Estimates, from a fitted model

# ML-estimated formation enthalpy [eV/atom]; ML-estimated thermal conductivity [W/m·K]
Cu7Se6As: -0.17, 0.84
BaFe2: 0.20, 5.4
Nd2B5: -0.57, 29.7
TeCl2: -0.51, 1.22
CsSbMoO5: -1.9, 1.31
Sr2YC3O7: -2.5, 2.24
FeCu3: 0.08, 77
Cr0.8Al0.2 (P63/mmc): -0.06, 13.6
MnCu: -0.02, 50.0
Tb2Te2O7: -2.5, 1.82
BaY2MgO5: -3.5, 2.37
Ag3As (Pmm2): 0.03, 24.7
Pr0.4Nd0.6CoO2.985 (Pnma): -2.6, 3.36
NaEuF4: -3.8, 3.36
C6Cl5.94Br0.06: -0.11, 2.78
Li3FeF6 (C2/c): -2.9, 3.24